These calculated values have been blurred a little, so none is exact.

The approximate PBE0 data give the trap level E_t − E_v (+/0) for Ti_Hf–Al_Hf in hafnium(IV) oxide (HfO2) (Pca21) (remark: the host may rearrange around Al_Hf–Ti_Hf(+1)) as about 0.7 eV.
For C_O–Ba_Hf in monoclinic hafnium(IV) oxide (P21/c), the approximate DFT-HSE06 metastable trap depth E_c − E_t (0/-) is 2.66 eV.
Evaluating the barrier height for electrons going from MoTeSe to MoSTe for 1L-MoSTe/1L-MoTeSe with approximate r2SCAN+rVV10 with HSE06 band edges gives about 1.04 eV.
In the approximate DFT-HSE06 description of V_O–La_Zr in monoclinic zirconium(IV) oxide (P21/c), the trap depth E_c − E_t (0/-) is 0.61 eV.
Note on Bi_Ge–As_Ge in germanium (Ge): E_b for neutral pair from neutral constituents (positive if bound) with approximate DFT-HSE06 is about -0.2 eV.
Checked the approximate DFT-r2SCAN interface segregation energy E_seg with respect to bulk Si for the Ge/Si(001) heterojunction with Na incorporated interstitially at the interface (2D concentration of 1.69×10¹⁴ atoms per cm²) and got -0.29 eV.
Q: What is the approximate DFT-HSE06 trap depth E_c − E_t (-/2-) for B_Si–Al_Si in 3C-carborundum (F-43m)? A: about 1.0 eV.
Checked the approximate DFT-HSE06 E_b for neutral pair from neutral constituents (positive if bound) for V_Mo–V_Mo in 2H-moly disulfide (remark: v_Mo–v_Mo can rearrange into a lower defect) and got 2.8 eV.
In the case of the β-Al1.25In0.5Ga0.25O3–β-Ga1.75In0.25O3 heterointerface, strained to β-Ga2O3 (001) (remark: this method failed a lab check: barrier for holes), the barrier height for holes going from β-Al1.25In0.5Ga0.25O3 to β-In0.25Ga1.75O3 from approximate dielectric-dependent hybrid with spin–orbit coupling is about -0.18 eV.
Next is Si_N–O_N in β-trisilicon tetranitride (remark: some electrons of O_N–Si_N(-4) may be the host's own; O_N–Si_N(-4) may not be converged), where approximate DFT-HSE06 puts the metastable trap depth E_c − E_t (3-/4-) at 1.3 eV.
The E_seg (relative to bulk Si0.75Ge0.25) that approximate DFT-r2SCAN assigns to B in place of Ge or Si at the interface of Si0.75Ge0.25 on Si(110) (1.19×10¹⁴ per cm²) (remark: the alloy is an ordered stand-in) is about 0.10 eV.
